Neural-network predictions for known or invented materials (not first-principles results):

We ran ML-r2SCAN meta-GGA on CdGa4Sb4S in Cm (temperature: 300) and found that its mean lattice thermal conductivity with one isotope of each element at 300 K by the Boltzmann equation in r2SCAN is 9.7 W/(m K).
When Cs4K2Sc3CrF17 in P21/c is calculated with ML-r²SCAN, quasi-harmonic to first order, the mean linear thermal expansion at 300 K by r2SCAN is 23.7 10⁻⁶/K.
When a neutral Tc vacancy in Co3Si2Tc2B in Cm (Tc-rich) is calculated with ML-r2SCAN meta-GGA, the defect formation energy is 1.29 eV.
When CsPbI3 in Pnma is calculated with ML-r²SCAN+rVV10 (remark: without LO-TO splitting), the top optical phonon is 125 cm⁻¹.
When Y4TiIn3Ag2 in C2/m is calculated with ML-r2SCAN meta-GGA, the resistivity at 300 K is 119 μΩ cm.
When SbNaSe3 in Cmc21 is calculated with ML-r²SCAN and r²SCAN+rVV10, the static permittivity is 16.7.
When InMg<sub>2</sub>CuSe<sub>4</sub> in Pmn2<sub>1</sub>, #31 (temperature: 300 K) is calculated with ML-r2SCAN meta-GGA, the isotopically pure lattice thermal conductivity is 5.4 W/(m K).
When the AuZn/AlGaN<sub>2</sub>(000-1) contact is calculated with ML-r²SCAN with HSE06 band edges (remark: this method failed a lab check), the electron barrier is 2.60 eV.